{"compound": "Cu2Ni(PO4)2", "space_group": "P-3, no. 147", "method": "ML-r²SCAN+U", "effective mass of a hole (m*h) [m_0]": 7.5}
{"compound": "non-crystalline Si–Zr–B–O–N (30.7 at.% Si, 4.5 at.% Zr, 2.7 at.% B, 37.3 at.% O and 24.8 at.% N)", "method": "ML-r²SCAN+rVV10", "remark": "a learned potential made the glass", "E [GPa]": 126}
{"compound": "PtSe2 (0001) (P-3m1) on top of TiW (100) (Fd-3m) [bcc (100)], coincidence cell 2", "method": "ML-r²SCAN+rVV10", "remark": "this method failed a lab check", "ideal work of separation [J m⁻²]": 2.66}
{"compound": "Sn", "space_group": "I41/amd, no. 141", "system": "isolated Hf solute atom", "method": "ML-DFT-r2SCAN", "solution enthalpy referenced to the pure solute element [eV]": 0.70}
{"compound": "Ca2TiO4", "space_group": "P4122, no. 91", "method": "ML-r²SCAN+rVV10, quasi-harmonic to first order", "r²SCAN orientation-averaged coefficient of linear thermal expansion at 300 K [ppm/°C]": 8.6}
{"compound": "(01-12) Sr2MgSO6 surface", "space_group": "R-3m, no. 166", "method": "ML-DFT-r2SCAN", "E_vac − E_VBM [eV]": 4.55}
{"compound": "LaY3Cu8", "space_group": "R3m, no. 160", "method": "ML-DFT-r2SCAN", "shear modulus [GPa]": 28.1}
{"compound": "(001) Ti13Ge3 surface", "space_group": "Pmm2, no. 25", "method": "ML-DFT-r2SCAN", "WF [eV]": 3.87}
{"compound": "C2H20CdN6O12Se2", "space_group": "P-1, no. 2", "method": "ML-DFT-HSE06", "predicted band gap Eg [eV]": 5.63}
{"compound": "SrSm2PtO5", "space_group": "P4/mbm, no. 127", "system": "Co-for-Sm substitution", "method": "ML-r²SCAN with HSE06 band edges", "remark": "further charges may be stable; 4f levels left out", "acceptor level (0/-) above Ev [eV]": 1.20}
{"compound": "NaCN", "space_group": "Pmmn, no. 59", "method": "ML-DFT-r2SCAN", "conduction-band effective mass [m_0]": 1.27}
{"compound": "Ca3Zn2SnAu3", "space_group": "Amm2, no. 38", "method": "ML-DFT-r2SCAN", "ΔHf [eV per atom]": -0.69}
{"compound": "(103) ZnBi2 surface", "space_group": "P43212, no. 96", "system": "from the bulk band edges", "method": "ML-DFT-HSE06", "E_vac − E_VBM [eV]": 4.67}
{"compound": "Sr3Ga2N4", "space_group": "C2/c, no. 15", "system": "N monovacancy", "method": "ML-r²SCAN with HSE06 band edges", "remark": "further charges may be stable", "acceptor level (0/-) above Ev [eV]": 2.46}
{"compound": "Ba7TiIn8O21", "space_group": "P-1", "method": "ML-DFT-r2SCAN", "conduction-band effective mass [m_0]": 0.35}
{"compound": "Ho2NiIn", "space_group": "Cmcm", "method": "ML-DFT-r2SCAN", "shear modulus [GPa]": 28.4}